Formula; Functional; Valence offset (film less substrate) [eV]
SrS₂(112) (I4/mcm)/BaCu₂O₂(001) (I4₁/amd) heterostructure; ML-r²SCAN+rVV10 with HSE06 band edges; 0.81
PbTe(100) (Fm-3m)/Al₂O₃(100) (C2/m) heterostructure; ML-r²SCAN+rVV10 with HSE06 band edges; 3.17